Estimated by a model fitted to DFT

Calculations on the Mo (100)/YZn (100) interface with estimated r2SCAN+rVV10 yield a work of separation of 3.77 J/m². With estimated r2SCAN+rVV10, we obtain for the Rb2PbCl6 (110)/cubic HfO2 (110) interface a work of separation of 0.43 J/m². Calculations on P4mm PbTiO3(100) on P-43m Cu3NbSe4(100) with estimated r2SCAN+rVV10 yield a work of separation of 0.97 J/m². With estimated r2SCAN+rVV10, we obtain for the ZnSe (110)/KLaTe2 (10-14) interface a work of separation of 0.29 J/m². With estimated r2SCAN+rVV10, we obtain for the Ni3C (10-14)/CaTe (100) interface (remark: this method failed a lab check: work of separation) a work of separation of 1.64 J/m². Calculations on the Ti3AlC (100)/ZnF2 (100) interface with estimated r2SCAN+rVV10 (remark: this method failed a lab check: work of separation) yield a work of separation of 1.74 J/m². Calculations on the Sc3InN (100)/Nb2AlC (10-10) interface with estimated r2SCAN+rVV10 yield a work of separation of 2.21 J/m². Calculations on the V3Si (110)/LaCuOSe (102) interface with estimated r2SCAN+rVV10 (remark: this method failed a lab check: work of separation) yield a work of separation of 2.62 J/m².